Machine-learning estimates, not calculations

Task: estimate the surrogate HSE06 result for one Li atom in an interstitial position next to a vacancy on the O sublattice in monoclinic HfO2 [P21/c] (remark: shallow levels aren't counted).
Answer: charge transition level (+3/+1) below the conduction band minimum 2.29 eV

Q: What does surrogate HSE06 give for a copper interstitial beside a B_C substitution in 4H-SiC [P63mc]?
A: The binding energy with pair and constituents neutral is 3.32 eV.

Task: estimate the ML-HSE06 result for the F-on-O substitution next to one Be atom in place of a host Zr atom in monoclinic ZrO2.
Answer: binding energy (positive if they attract) (Be_Zr(-2) + F_O(+1) → Be_Zr–F_O(-1)) 1.01 eV